Source of all values: a machine-learned model estimating the named method's output, not calculations or measurements. Some random noise has been added.

For a system consisting of the Cl-Na pair (Cl(i)–Na(i)) in gallium nitride, the ML-estimated HSE06 hybrid DFT binding energy (neutral defects, energy cost of separating the pair) is 2.43 eV.
ML-estimated HSE06 hybrid DFT | Ti on B's site next to interstitial Pd in BN (F-43m) | E_bind for neutral pair from neutral constituents (positive if bound) | 1.6 eV
Within the ML-estimated HSE06 hybrid DFT approximation, the binding energy (positive if they attract) (between neutral defects) for the sodium–fluorine complex (Na_Ge–F_i) in zinc-blende SiGe (alloy in an ordered configuration) takes the value about 2.0 eV.
The ML-estimated r2SCAN meta-GGA value of the segregation energy (energy change on moving the dopant from inside the semiconductor to its most stable interface site) for an interstitial lithium atom at the interface of NiSi2 on Ge(001) (remark: an idealized interface) is about -1.0 eV.
Based on ML-estimated r2SCAN meta-GGA, the interface segregation energy (referenced to the dopant inside the semiconductor, negative if the best interface site attracts it) for one sodium atom in an interstitial position at the interface that Si(110) forms with NiP (remark: an idealized interface) is estimated at -2.16 eV.
This section concerns In on Al's site next to interstitial Cu in zinc-blende AlAs (F-43m), whose E_b (> 0 is attractive) for neutral defects in ML-estimated HSE06 hybrid DFT is 0.2 eV.
For the interface between Cr(110) and VN(110) containing zirconium at a dose of 4.2e14 cm^-2 (remark: not checked against measurements), we find the ML-estimated r2SCAN meta-GGA relaxed separation work to be about 2.4 J/m².
We consider the (Hf_i–Pd_i) defect complex in cubic zinc sulphide, for which the ML-estimated HSE06 hybrid DFT binding energy (positive if they attract) (between neutral defects) is 1.46 eV.
The ML-estimated r²SCAN+rVV10 value of the relaxed adhesion energy (work per area to split the interface, minimized over which surface keeps the impurity) for the Pb(111)/Zr-terminated Zr2SnC(0001) boundary decorated with 0.71 ML of titanium (remark: this method has passed no lab check, and failed one on pairs that react) is about 3.1 J/m².
What does ML-estimated HSE06 hybrid DFT give for the binding energy E_b (neutral defects, energy released on pairing) of As on O's site next to Au on Al's site in rhombohedral LaAlO3 (R-3c)? 2.3 eV.
Q: What is the ML-estimated HSE06 hybrid DFT association energy (> 0 is attractive) for neutral pair from neutral constituents for $\mathrm{Ag_{i}}$–$\mathrm{Co_{Y}}$ in C-type Y$_{2}$O$_{3}$? A: 2.5 eV.
Next is O on Si's site next to interstitial Ta in diamond cubic Si (Fd-3m), where ML-estimated HSE06 hybrid DFT puts the binding energy (positive if they attract) (between neutral defects) at about 2.3 eV.
System: the Pd(001)-on-tetragonal zirconia-type ZrO2(101) interface carrying silicon at a coverage of 0.42 ML (remark: this method failed a lab check: a work of adhesion's change between two substrates); functional: ML-estimated r²SCAN+rVV10; relaxed work of separation: 0.59 J/m².
In this work, the pair binding energy (positive means attraction) for neutral pair from neutral constituents for a pair made of the iron interstitial and the hydrogen interstitial (Fe_{i}–H_{i}) in zinc-blende gallium arsenide (No. 216) at the ML-estimated HSE06 hybrid DFT level is 2.10 eV.
ML-estimated HSE06 hybrid DFT predicts the pair binding energy (energy cost of separating the pair) for neutral pair from neutral constituents for interstitial Co next to interstitial N in theta-Al2O3 (C2/m) to be 5.38 eV.
In the ML-estimated HSE06 hybrid DFT description of diamond cubic Si containing the hafnium interstitial attached to the dopant-decorated vacancy Ga4V (remark: all defects neutral), the incremental interstitial binding energy is 2.2 eV.
